According to ML-DFT-r2SCAN, v_{Be}× in Be3P2 in Ia-3, #206 (Be-rich regime) has a change of net moment of 0.00 μB.